A fitted model's guesses for real and hypothetical materials (not simulated directly).

Task: estimate the ML-r2SCAN meta-GGA result for a dilute O solute in Mo (Im-3m).
Answer: solution energy E_sol (elemental solute reference) -0.02 eV

Task: estimate the ML-r2SCAN meta-GGA result for a dilute Ga solute in Re (P63/mmc).
Answer: solution energy E_sol (elemental solute reference) 0.36 eV

Q: What does ML-r2SCAN meta-GGA give for Fe as a dilute alloying solute in face-centered cubic Pt?
A: The solution energy E_sol (elemental solute reference) is -1.36 eV.

Q: What does ML-r2SCAN meta-GGA give for Pd as a dilute alloying solute in Ga (#141)?
A: The solution energy E_sol (elemental solute reference) is -0.84 eV.